Estimates for ideal, clean interfaces

| Compound | Functional | Ideal work of separation (W_sep) [J/m²] |
|---|---|---|
| cubic Fe₃O₄(100)/monoclinic Ni₃Sn₄(001) | estimated r2SCAN+rVV10 | 1.57 |
| hexagonal HfB₂(101̄1)/hexagonal Tm(101̄0) | estimated r2SCAN+rVV10 | 3.32 |